Surrogate-model predictions

Crystal  Theory  Remark  Work of separation [J/m²]
Pt(110) [Fm3̄m]/LaRh(111) [Cmcm] interface  surrogate r²SCAN+rVV10  -  4.26
MoS₂(0001) [R3m]/Sr₂ZnN₂(110) [I4/mmm] interface  surrogate r²SCAN+rVV10  -  0.49
LaSb(100) [Fm3̄m]/Pt₂Si(100) [I4/mmm] interface  surrogate r²SCAN+rVV10  -  1.87
I4/mmm NbGa3(001) on C2/m TiO(201)  surrogate r²SCAN+rVV10  -  2.27
C2/c Pd5B2(100) on I4/m Ti5Te4(110)  surrogate r²SCAN+rVV10  -  1.79
CoGa(111) [Pm3̄m]/Sr₂Si(100) [Pnma] interface  surrogate r²SCAN+rVV10  this method failed a lab check: work of separation  2.13
Ba(110) on top of HfO₂(101) (tetragonal zirconia structure)  surrogate r²SCAN+rVV10  this method failed a lab check: a work of adhesion's change between two substrates  1.01
AlInAs₂(100) [P4̄m2] [zincblende (110)]/SrBiO₃(011) [P2₁/c] interface  surrogate r²SCAN+rVV10  -  1.48
C2/m Nb2Se(001) on I4/mmm In(101)  surrogate r²SCAN+rVV10  -  1.08
Ce(111) on Nb2C(0001) (anti-CdI2 structure)  surrogate r²SCAN+rVV10  this method has passed no lab check, and failed one on pairs that react  3.35
R-3m Bi4Se3(0001) on P63/mmc Li3P(10-10)  surrogate r²SCAN+rVV10  this method failed a lab check: work of separation  0.41
Be(0001) on top of VC(001) (rock salt type)  surrogate r²SCAN+rVV10  this method has passed no lab check, and failed one on pairs that react  2.6
MgTe(101̄0) [P6₃mc]/Bi₄Te₃(101̄4) [R3̄m] interface  surrogate r²SCAN+rVV10  -  0.51
Pm-3m Ti3AlN(110) on R-3m RbSmSe2(0001)  surrogate r²SCAN+rVV10  this method failed a lab check: work of separation  0.53
BaO₂(001) [I4/mmm]/RuS₂(100) [Pa3̄] interface  surrogate r²SCAN+rVV10  -  0.71
Ga₂O₃(011̄2) [R3̄c]/LaAsTe(001) [Pnma] interface  surrogate r²SCAN+rVV10  -  1.14